Formula  Symmetry  System  Functional  Remark  Result
β-Ga<sub>2</sub>O<sub>3</sub>/β-Al<sub>0.25</sub>In<sub>0.5</sub>Ga<sub>1.25</sub>O<sub>3</sub> heterostructure, (−201) orientation, at the in-plane lattice constant of β-Al<sub>1.5</sub>Ga<sub>0.5</sub>O<sub>3</sub>  -  -  an ML model of a dielectric-dependent hybrid + spin-orbit coupling  this method failed a lab check  hole barrier from the first layer into the second -0.44 eV
hexagonal CsRbSnH<sub>12</sub>N<sub>6</sub>  P6<sub>3</sub>/mcm, hexagonal  -  ML-HSE  -  estimated band gap 3.86 eV
orthorhombic Ce<sub>3</sub>Si<sub>4</sub>  Immm, orthorhombic  -  ML-r²SCAN  -  formation energy -0.74 eV per atom
(210)-oriented cubic MoMn surface  Fd-3m, cubic  -  ML-GGA-PBEsol  -  work function 4.29 eV
tetragonal Zr<sub>4</sub>Ga<sub>16</sub>Ir<sub>2</sub>Pd<sub>3</sub>  I4mm, tetragonal  -  ML-r²SCAN  -  shear modulus 63 GPa
hexagonal Ca<sub>3</sub>PdIn<sub>3</sub>Sn<sub>2</sub>  P-62m, hexagonal  -  ML-r²SCAN  -  formation energy -0.69 eV per atom
Co10Al3Sb3  P-62m  (11-20) surface  ML-r²SCAN  -  surface energy 1.17 J/m²
FeCsPt  P4/nmm  (001) surface  ML-r²SCAN  -  adsorption energy of H2O by r2SCAN -0.48 eV